Machine-learning estimates for possibly hypothetical materials (not calculations):

[ML-r²SCAN+U] ordered Ra₂TaMo₀.₅W₀.₅O₆ (space group #176): hole effective mass m_p* = 2.6 mₑ